Surrogate-model predictions

At the estimated r2SCAN+rVV10 level, SmRh (110) [Pm-3m] with a Pt3Si (11-1) [C2/m] overlayer shows a work of separation of 3.3 J/m².

According to estimated r2SCAN+rVV10, Cmcm Hf3AlN(010) on Pm-3m ZrRh3(110) has a work of separation of 5.41 J/m².

At the estimated r2SCAN+rVV10 level, K2Se3 (010) [Cmc2_1] with a HfB12 (100) [Fm-3m] overlayer (remark: this method failed a lab check: work of separation) shows a work of separation of 1.95 J/m².

At the estimated r2SCAN+rVV10 level, Ni3Ge (110) [Pm-3m] with a Ta3B2 (100) [P4/mbm] overlayer shows a work of separation of 5.91 J/m².

According to estimated r2SCAN+rVV10, Tc (0001) [P6_3/mmc] with a CuTe (001) [Pmmn] overlayer has a work of separation of 1.76 J/m².

According to estimated r2SCAN+rVV10, TiC (100) [Fm-3m] with a TiRu (110) [Pm-3m] overlayer has a work of separation of 3.58 J/m².

According to estimated r2SCAN+rVV10, Fddd TiSi2(111) on Cmc21 Ag2GeS3(110) (remark: this method failed a lab check: work of separation) has a work of separation of 1.29 J/m².

According to estimated r2SCAN+rVV10, Co (10-10) [P6_3/mmc] with a Nb2B3 (010) [Cmcm] overlayer has a work of separation of 4.27 J/m².

At the estimated r2SCAN+rVV10 level, CsBr (100) [Pm-3m] with a ScPdSb (100) [F-43m] overlayer shows a work of separation of 0.68 J/m².

According to estimated r2SCAN+rVV10, NbRh3 (100) [Pm-3m] with a HfMo2 (110) [Fd-3m] overlayer has a work of separation of 5.03 J/m².

According to estimated r2SCAN+rVV10, Ba5Nb4O15 (0001) [P-3m1] with a Hf3Al3C5 (0001) [P6_3/mmc] overlayer (remark: this method failed a lab check: work of separation) has a work of separation of 2.13 J/m².

At the estimated r2SCAN+rVV10 level, LaAsTe (101) [Pnma] with a NdGa2 (10-12) [P6/mmm] overlayer (remark: this method failed a lab check: work of separation) shows a work of separation of 1.28 J/m².

According to estimated r2SCAN+rVV10, TaB2 (10-11) [P6/mmm] with a TaN (10-11) [P-62m] overlayer has a work of separation of 2.86 J/m².

According to estimated r2SCAN+rVV10, TiC (100) [Fm-3m] with a WB2 (10-12) [P6_3/mmc] overlayer has a work of separation of 2.53 J/m².

At the estimated r2SCAN+rVV10 level, Imm2 Cu2SnTe3(121) on P6/mmm ScB2(11-20) shows a work of separation of 1.82 J/m².

At the estimated r2SCAN+rVV10 level, Cu2ZnGeTe4 (100) [I-4] with an In (001) [I4/mmm] overlayer (remark: this method failed a lab check: work of separation) shows a work of separation of 0.9 J/m².

At the estimated r2SCAN+rVV10 level, Fm-3m Cu(100) on R-3m RbPrSe2(0001) (remark: this method failed a lab check: work of separation) shows a work of separation of 0.43 J/m².

According to estimated r2SCAN+rVV10, Au (100) [Fm-3m] with an AuSn4 (001) [Ccce] overlayer has a work of separation of 1.75 J/m².

According to estimated r2SCAN+rVV10, CuPd(110) on Li2SiO3(100) (lithium metasilicate structure) (remark: this method failed a lab check: a work of adhesion's change between two substrates) has a work of separation of 0.66 J/m².

According to estimated r2SCAN+rVV10, TaRu (101) [P4/mmm] with a FeAl3Si2 (001) [Pbcn] overlayer has a work of separation of 3.83 J/m².

At the estimated r2SCAN+rVV10 level, Ge2ON2 (100) [Cmc2_1] with a CuAlO2 (11-20) [R-3m] overlayer shows a work of separation of 1.72 J/m².

At the estimated r2SCAN+rVV10 level, ZnO (11-20) [P6_3mc] with a NbIr3 (110) [Pm-3m] overlayer (remark: this method failed a lab check: work of separation) shows a work of separation of 2.97 J/m².

At the estimated r2SCAN+rVV10 level, GdTaO4 (001) [P2/c] with a Ga2O3 (01-12) [R-3c] overlayer shows a work of separation of 2.27 J/m².

According to estimated r2SCAN+rVV10, Ir2P (100) [Fm-3m] with a WSi2 (001) [I4/mmm] overlayer has a work of separation of 5.56 J/m².

At the estimated r2SCAN+rVV10 level, NiAl (110) in contact with CdF2 (110) (fluorite structure) (remark: this method failed a lab check: a work of adhesion's change between two substrates) shows a work of separation of 1.42 J/m².

At the estimated r2SCAN+rVV10 level, Fd-3m YRh2(111) on P63mc BeO(0001)B (remark: this method failed a lab check: work of separation) shows a work of separation of 2.75 J/m².

According to estimated r2SCAN+rVV10, SnO2 (110) [P4_2/mnm] with a BaNb4O6 (001) [P4/mmm] overlayer (remark: this method failed a lab check: work of separation) has a work of separation of 1.54 J/m².

According to estimated r2SCAN+rVV10, ZnO (11-20) [P6_3mc] with a Ta3N5 (110) [Cmcm] overlayer has a work of separation of 1.6 J/m².

At the estimated r2SCAN+rVV10 level, TiW (111) [Fd-3m] [bcc (111)] with a Cr2AlC (0001) [P6_3/mmc] overlayer shows a work of separation of 4.91 J/m².

At the estimated r2SCAN+rVV10 level, Sr (111) in contact with Ta2O5 (111) (B-type pentoxide structure) (remark: this method failed a lab check: a work of adhesion's change between two substrates) shows a work of separation of 1.57 J/m².

At the estimated r2SCAN+rVV10 level, TiAl3 (112) [I4/mmm] with a Dy (0001) [P6_3/mmc] overlayer shows a work of separation of 2.6 J/m².

According to estimated r2SCAN+rVV10, LaNi2 (100) [Fd-3m] with an AuSn (0001) [P6_3/mmc] overlayer has a work of separation of 3.01 J/m².